Rough figures, taken from calculations and perturbed at random

According to approximate hybrid DFT (HSE06), a Mg–Si defect pair (Mg_Zn–Si_Ga) in IGZO (P2/m) (ordered alloy structure) has a binding energy (positive if they attract) (Mg_Zn(0) + Si_Ga(+1) → Mg_Zn–Si_Ga(+1)) of 0.24 eV.

At the approximate hybrid DFT (HSE06) level, a Na–Na defect pair (Na_Ca–Na_Ca) in calcium fluoride (Fm-3m) shows a transition level above valence band (-1/-2) of 2.2 eV.

According to approximate hybrid DFT (HSE06), a F–Ti defect pair (F_O–Ti_Zr) in baddeleyite (zirconia) has a transition level above valence band (+1/0) of 3.04 eV.

According to approximate hybrid DFT (HSE06), an Al–vacancy defect pair (Al_B–V_B) in h-boron nitride (remark: Al_B–v_B(-2) has rearranged away from the named sites; v_B can rearrange into a lower defect) has a binding energy (positive if they attract) (Al_B(0) + v_B(-2) → Al_B–v_B(-2)) of 2.37 eV.

According to approximate hybrid DFT (HSE06), a B–vacancy defect pair (B_Si–V_O) in sinoite (disilicon dinitride oxide) has a transition level above valence band (+1/0) of 2.72 eV.

According to approximate hybrid DFT (HSE06), C on O's site in hexagonal La2O3 (P-3m1) (remark: the host may rearrange around C_O(+6); C_O(+6) may not be converged; the host may rearrange around C_O(+4)) has a transition level above valence band (+6/+4) of 2.08 eV.

According to approximate DFT (r2SCAN), interstitial Fe (Feᵢ) diffusion in rutile tin dioxide (3+ charge state, unpaired electrons: 5) has a migration barrier (along [0 0 1]) of 0.51 eV.

At the approximate hybrid DFT (HSE06) level, a vacancy–H defect pair (V_Al–Hᵢ) in aluminum arsenide (remark: v_Al–H_i can rearrange into a lower defect) shows a transition level above valence band (+1/0) of 0.19 eV.

At the approximate hybrid DFT (HSE06) level, Mg on Ti's site next to interstitial H in tetragonal SrTiO3 (I4/mcm) (remark: sensitive to the host's soft mode; the perfect host can distort, which the reference lacks; the host may rearrange around Mg_Ti(0)) shows a binding energy (positive if they attract) (between neutral defects) of 2.81 eV.

At the approximate hybrid DFT (HSE06) level, a Mg–Zn defect pair (Mg_In–Zn_In) in cubic indium oxide shows a transition level above valence band (0/-2) of 1.28 eV.

At the approximate hybrid DFT (HSE06) level, a vacancy–vacancy defect pair (V_Hf–V_O) in ferroelectric orthorhombic hafnium oxide (remark: v_Hf–v_O(-4) may not be converged; v_Hf–v_O(-6) may not be converged) shows a transition level above valence band (-4/-6) of 5.97 eV.

According to approximate hybrid DFT (HSE06), a B–In defect pair (B_Ga–In_Ga) in gallium arsenide has a binding energy (positive if they attract) (Fermi level at the conduction band's bottom) of 0.36 eV.

According to approximate hybrid DFT (HSE06), an In–In defect pair (In_Si–In_Si) in silicon has a binding energy (positive if they attract) (In_Si(-1) + In_Si(0) → In_Si–In_Si(-1)) of 0.69 eV.

According to approximate hybrid DFT (HSE06), Fe on Ga's site next to In on Ga's site in beta-Ga2O3 (C2/m) has a transition level above valence band (0/-1) of 4.2 eV.

According to approximate DFT (r2SCAN), interstitial Ru (Ruᵢ) diffusion in tetragonal tin monoxide (1+ charge state, unpaired electrons: 1) (remark: The search reached its limit of time before it had tried every likely hop, so a lower path is likelier than usual) has a migration barrier (within the (0 0 1) plane) of 0.94 eV.

At the approximate hybrid DFT (HSE06) level, Al on Ge's site next to a vacancy of Ge in diamond-cubic Ge (Fd-3m) (remark: Al_Ge–v_Ge(-2) may not be converged) shows a binding energy (positive if they attract) (Al_Ge(-1) + v_Ge(-1) → Al_Ge–v_Ge(-2)) of 0.94 eV.

According to approximate hybrid DFT (HSE06), Sc on Si's site next to interstitial F in 4H-SiC (P63mc) has a binding energy (positive if they attract) (Sc_Si(-1) + F_i(-1) → Sc_Si–F_i(-2)) of -0.03 eV.

At the approximate DFT (r2SCAN) level, Cu migration by the interstitial mechanism in LiTaO3 (R3c) (rhombohedral, charge +2, unpaired electrons: 1) shows a migration barrier (within the (0 0 1) plane) of 0.78 eV.

According to approximate hybrid DFT (HSE06), F on O's site next to Mg on Ti's site in rutile TiO2 (P42/mnm) (remark: sensitive to the host's soft mode) has a binding energy (positive if they attract) (between neutral defects) of 3.31 eV.

At the approximate hybrid DFT (HSE06) level, a C–vacancy defect pair (C_N–V_N) in aluminum nitride shows a binding energy (positive if they attract) (between neutral defects) of 3.17 eV.

According to approximate hybrid DFT (HSE06), a F–vacancy defect pair (F_O–V_O) in wurtzite beryllium oxide has a binding energy (positive if they attract) (between neutral defects) of 1.35 eV.

At the approximate hybrid DFT (HSE06) level, a F–Mg defect pair (F_O–Mg_Hf) in HZO (Pc) (ordered alloy structure) (remark: the host may rearrange around F_O–Mg_Hf(+1)) shows a transition level above valence band (+1/-1) of 0.8 eV.

According to approximate hybrid DFT (HSE06), Be on Ga's site next to a vacancy of Ga in CuAu-I ordered InGaAs2 (P-4m2) (an ordered alloy) (remark: Be_Ga–v_Ga can rearrange into a lower defect) has a transition level above valence band (-2/-3) of 0.16 eV.

At the approximate DFT (r2SCAN) level, interstitial As (Asᵢ) diffusion in bulk 2H-tungsten disulfide (1- charge state) (remark: In r2SCAN a form with the displaced host atom further from the guest, or the host further rearranged, lies up to 0.3 eV below the lowest compact form) shows a migration barrier (within the (0 0 1) plane) of 0.7 eV.